Surrogate-model predictions

- Cu2O (dicopper oxide) [Pn-3m, cubic], interstitial tantalum diffusion, cuprite, +2 charge state: ML-estimated r2SCAN migration barrier 1.15 eV
- InGaZnO4 (indium gallium zinc oxide) [P2/m, monoclinic], interstitial cobalt diffusion, ordered crystalline, +3 charge state: surrogate r2SCAN migration barrier 1.28 eV
- BeO (beryllia) [P6_3mc, hexagonal], interstitial scandium diffusion, wurtzite, +3 charge state: estimated r2SCAN migration barrier 1.89 eV
- GaN (gallium(III) nitride), interstitial titanium diffusion, +4 charge state: ML-estimated r2SCAN migration barrier 1.68 eV
- CdTe (cadmium(II) telluride), interstitial bromine diffusion, -1 charge state: ML-r2SCAN migration barrier 0.81 eV
- SiC (carborundum) [F-43m, cubic], migration of the Co(C)–V(C) pair, 3C, +1 charge state: ML-HSE06 migration barrier 5.82 eV
- HfO2 [Pca21], Si migration by the interstitial mechanism, polar orthorhombic, charge -2: ML-estimated HSE06 migration barrier 1.1 eV
- Al2O3 [C2/m], Se migration by the vacancy mechanism, θ-phase, on O's site, paired with a vacancy of O, charge +2: surrogate HSE06 migration barrier 2.65 eV
- Ge (germanium), interstitial tin diffusion, +1 charge state: surrogate r2SCAN migration barrier 1.18 eV
- Y3Al5O12 [Ia-3d], Cd migration by the interstitial mechanism, garnet, charge +2: surrogate r2SCAN migration barrier 0.67 eV
- BN (boron nitride) [F-43m, cubic], migration of the Cl(N)–V(N) pair, zinc-blende, +3 charge state: estimated HSE06 migration barrier 6.03 eV
- GeO2 [P3121], Te migration by the vacancy mechanism, α-quartz, on O's site, paired with a vacancy of O, charge 0: ML-r2SCAN migration barrier 3.51 eV